Calculated results with some random noise added

| formula | symmetry | system | method | remark | result |
|---|---|---|---|---|---|
| polar orthorhombic HfO2 | Pca21 | F occupying one O site in the first coordination shell of C on the O sublattice | approximate HSE06 | - | stabilization energy of the pair in C_O(-2) + F_O(+1) → C_O–F_O(-1) 0.34 eV |
| Sc2O3 | - | interstitial Al atoms [+3], bixbyite | approximate r2SCAN | - | energy barrier for diffusion (excluding formation) (in all three dimensions) 1.33 eV |
| monoclinic ZrO2 | - | single O interstitial paired with Ge substituting for Zr at nearest-neighbour distance | approximate HSE06 | - | binding energy of the complex formed via Ge_Zr(0) + O_i(0) → Ge_Zr–O_i(0) 0.7 eV |
| 4H-SiC | - | interstitial O next to interstitial O | approximate HSE06 | O_i–O_i(+2) can rearrange into a lower defect | ε(+2/0) referenced to the valence band edge 0.48 eV |
| Hf0.5Zr0.5O2 in hafnia's polar orthorhombic form, with Hf and Zr in alternate (001) planes | - | W atom occupying a Hf site beside substitutional La on the Hf sublattice | approximate HSE06 | - | +2/+1 transition level relative to the CBM (downward) 4.91 eV |
| bulk 2H-WS2 | - | C substituting for S directly beside a vacant W site | approximate HSE06 | - | binding energy for E_F pinned at mid-gap 1.33 eV |
| wurtzite AlN | - | B on Al's site next to Mg on Al's site | approximate HSE06 | - | defect-pair binding energy for B_Al(0) + Mg_Al(-1) → B_Al–Mg_Al(-1) -0.2 eV |
| quartz-type GeO2 | - | interstitial Na atoms, q = +1 | approximate r2SCAN | 1 of the search's elastic bands or relaxations gave no result, which could hide a lower path | migration enthalpy (along [0 0 1]) 0.22 eV |
| silicon | - | selenium at a silicon site beside substitutional gold on the silicon sublattice | approximate HSE06 | - | +1/0 thermodynamic level (from VBM) 0.74 eV |
| β-Ga2O3 | C2/m | first-neighbour pair formed by the O monovacancy and Ca occupying one Ga site | approximate HSE06 | - | binding energy of the pair in charge state +2 0.75 eV |
| zinc-blende InP | - | nearest-neighbour configuration of one Se atom in place of a host P atom and the Se-on-P substitution | approximate HSE06 | - | binding energy (positive if they attract) (between neutral defects) -0.88 eV |
| α-Al2O3 | - | carbon in place of one oxygen atom next to yttrium on the aluminum site | approximate HSE06 | - | binding energy (attraction positive) for C_O(+1) + Y_Al(0) → C_O–Y_Al(+1) 0.01 eV |
| C | Fd-3m | nearest-neighbour configuration of the Be-on-C substitution and one P atom in place of a host C atom | approximate HSE06 | - | binding energy in the neutral charge state 5.56 eV |
| zinc-blende AlAs | F-43m | Be on the Al sublattice next to one Be atom in place of a host Al atom | approximate HSE06 | - | binding energy (positive if they attract) (Be_Al(-1) + Be_Al(-1) + 2 h⁺ → Be_Al–Be_Al(0)) 0.12 eV |